At the ML-r2SCAN+rVV10 with HSE06 band edges level, SnO2-terminated BaSnO3 (001) (cubic perovskite type) covered by AgMg (110) shows a φBn of -0.4 eV.

At the ML-r2SCAN+rVV10 with HSE06 band edges level, Cu(111) on NaTaO3(001) (orthorhombic perovskite structure) shows a φBn of 0.2 eV.

At the ML-r2SCAN+rVV10 with HSE06 band edges level, ZrO2-terminated BaZrO3 (001) (cubic perovskite type) covered by Mg (0001) shows a φBn of 0.6 eV.

According to ML-r2SCAN+rVV10 with HSE06 band edges, ThO2 (111) (fluorite type) covered by Pb (111) has a φBn of 2.5 eV.

According to ML-r2SCAN+rVV10 with HSE06 band edges, BeO (11−20) (wurtzite type) covered by Cu (001) has a φBn of 5.0 eV.

According to ML-r2SCAN+rVV10 with HSE06 band edges, Tl(0001) on Sr-ended SrSnO3(010) (orthorhombic perovskite structure) has a φBn of 0.6 eV.

According to ML-r2SCAN+rVV10 with HSE06 band edges, Y2SiO5 (001) (X2 oxyorthosilicate type) covered by CuPd (110) has a φBn of 3.8 eV.

According to ML-r2SCAN+rVV10 with HSE06 band edges, Ir(111) on SnO(001) (litharge structure) has a φBn of -0.1 eV.

According to ML-r2SCAN+rVV10 with HSE06 band edges, CaTiO3 (100) (orthorhombic perovskite type) covered by Pt (111) has a φBn of 0.7 eV.

At the ML-r2SCAN+rVV10 with HSE06 band edges level, Pb-terminated PbTiO3 (100) (tetragonal perovskite type) covered by In (101) shows a φBn of 1.1 eV.

According to ML-r2SCAN+rVV10 with HSE06 band edges, Pb(001) on Sc2Si2O7(110) (thortveitite structure) has a φBn of 1.8 eV.

At the ML-r2SCAN+rVV10 with HSE06 band edges level, HfGeO4 (112) (scheelite type) covered by Cu (111) shows a φBn of 3.0 eV.

According to ML-r2SCAN+rVV10 with HSE06 band edges, TiO2-terminated BaTiO3 (001) (cubic perovskite type) covered by Nb (110) has a φBn of -0.1 eV.

According to ML-r2SCAN+rVV10 with HSE06 band edges, CuPd(110) on BiOCl(001) (matlockite structure) has a φBn of 0.0 eV.

According to ML-r2SCAN+rVV10 with HSE06 band edges, Pb(001) on SnO2-ended BaSnO3(001) (cubic perovskite structure) has a φBn of -0.2 eV.

According to ML-r2SCAN+rVV10 with HSE06 band edges, BaWO4 (101) (scheelite type) covered by Pb (111) has a φBn of 2.7 eV.